Surrogate-model predictions

bixbyite Y2O3, fluorine at an oxygen site next to titanium on the yttrium site; ML-predicted HSE06; binding energy (attraction positive) for F_O(+1) + Ti_Y(+1) → F_O–Ti_Y(+2) 0.05 eV